{"formula": "triclinic CsCoGeSbPb", "sg": "P-1", "xc": "ML-DFT (r2SCAN)", "shear modulus of elasticity [GPa]": 11.7}
{"formula": "cubic RhNiNb2(110) surface", "sg": "Fm-3m", "xc": "ML-DFT (r2SCAN)", "surface energy [J/m²]": 2.00}
{"formula": "monoclinic Ho2Tm9InSe7(101) surface", "sg": "C2/m", "xc": "ML-RPBE", "Ead of N using RPBE [eV]": -1.72}
{"formula": "monoclinic AuScTe3(101) surface", "sg": "P2/m", "xc": "ML-r²SCAN+rVV10", "E_vac − EF [eV]": 5.30}